Estimates, from a fitted model

# ML-estimated formation enthalpy [eV per atom]; ML-estimated Vickers hardness H_V [GPa]; ML-estimated total thermal conductivity [W/m·K]
CsPbBr0.46Cl2.54 | -1.63 0.47 0.38
SiS | -0.59 3.3 10
TeCl2 | -0.51 0.9 1.2
SnTeO4 | -1.51 4.5 2.7
Cs3Ni2F7 | -2.62 1.7 1.4
Dy2Pt2O7 | -2.24 12 5.9
Ge2Sb (I4/mmm) | 0.02 2.6 24